Estimated by a model fitted to DFT

Q: What does estimated r2SCAN+rVV10 give for P63/mmc AuSn(10-10) on R-3c Ni3C(01-12)?
A: The work per unit area to separate the interface into two free surfaces is 3.04 J/m^2.